Estimates, from a fitted model

# ML-estimated Debye temperature Θ_D [kelvin]; ML-estimated linear expansion coefficient [10⁻⁶/K]; ML-estimated thermal conductivity [W m⁻¹ K⁻¹]
Mn2SbNi 276, 15.0, 13.7
LuNi0.95Co0.05Sb (F-43m) 314, 11.3, 3.55
ScCuAs2 278, 14.6, 20.6
Ba0.89Ir3.4Ru0.6P12 (Im-3) 419, 7.1, 7.2
BaAu4 142, 15.1, 27.9
As2PdNi 282, 13.3, 22.7
LaP12Ir4 (Im-3) 439, 6.7, 8.5
Co3Rh2(TiO4)3 484, 9.5, 3.04
LaB2Pd2C 375, 9.3, 17.0
OIrC 388, 5.9, 23.4
Al2InPd5 296, 13.9, 29.6
Sb16S3 187, 14.3, 0.89
Hf0.14Nb0.86 243, 7.9, 24.8
CeSnPt4 229, 10.5, 7.2
Mn8Ga41 345, 14.9, 15.0
Er3Ga2H3O9 444, 9.0, 3.06
BaAl2Pb2 197, 16.7, 10.7
SrFeNbO4F2 389, 9.8, 2.27
CoB2C 841, 8.2, 35.5
TaPbTe2 129, 12.3, 5.7
Lu0.0392Pr0.9408Sb0.81Te1.21 218, 14.7, 7.7
YFe3.03Al8.97 533, 12.8, 13.1
La3Ge4Ir4 243, 10.0, 5.2
Fe1.1Rh0.9 367, 9.6, 49.6